According to ML-r²SCAN+rVV10, amorphous Fe90P7La3 oxide (remark: a learned potential made the glass) has an E-modulus of 93 GPa.
According to ML-r2SCAN, Ca₂N₂S (C2/c) has an effective mass (holes) of 2.14 m0.
According to ML-PBEsol, Ce₃Ti₂SnB₈ (P6̄m2) has a bulk resistivity at room temperature of 31.0 micro-ohm cm.
According to ML-r2SCAN, an isolated Zn solute atom in Ti (Im3̄m) has a dissolution energy from the elemental solute of -0.38 eV.